Rough figures, taken from calculations and perturbed at random

Q: What does approximate HSE06 give for Al on Hf's site next to Ta on Hf's site in HfO2 [Pca21] (remark: some electrons of Al_Hf–Ta_Hf(-4) may be the host's own; Al_Hf–Ta_Hf(-4) may not be converged; some electrons of Ta_Hf(-3) may be the host's own)?
A: The pair binding energy for Al_{Hf}¹⁻ + Ta_{Hf}³⁻ ⇌ (Al_{Hf}-Ta_{Hf})⁴⁻ (> 0 is attractive) is 0.15 eV.

Q: What does approximate r2SCAN give for migration of the phosphorus interstitial in corundum alumina [#167] (singly negative)?
A: The 3D migration barrier is 1.58 eV.